According to ML-DD-RSH-CAM, In on Sn's site in SnGe3C2O6 (C2/m) (remark: further charges may be stable) has a donor ionization energy (+/0) of 2.37 eV. According to ML-r2SCAN with HSE06 band edges, O on S's site in Nd10S19 (P42/n) (remark: further charges may be stable; 4f levels left out) has a donor ionization energy (+/0) of 1.11 eV. At the ML-HSE06 hybrid DFT level, Li on Mg's site in LiMgN (P21/c) (remark: further charges may be stable) shows a donor ionization energy (+/0) of 3.02 eV. At the ML-DD-RSH-CAM level, interstitial H in Bi10Mo3O24 (C2) (remark: further charges may be stable) shows a donor ionization energy (+/0) of 1.23 eV. At the ML-HSE06 hybrid DFT level, S on Se's site in Bi2Se3 (C2/m) (remark: further charges may be stable) shows a donor ionization energy (+/0) of 0.66 eV. At the ML-HSE06 hybrid DFT level, a Mo-site vacancy in K3ScMo3O12 (Pca21) (remark: further charges may be stable) shows a donor ionization energy (+/0) of 3.00 eV. According to ML-HSE06 hybrid DFT, a Cr substitutional on Ga in ZnGaON (Pca21) (remark: further charges may be stable) has a donor ionization energy (+/0) of 0.69 eV. At the ML-HSE06 hybrid DFT level, a W substitutional on Ta in LuTaO4 (lutetium tantalate) (I41/a) (remark: further charges may be stable) shows a donor ionization energy (+/0) of 2.20 eV.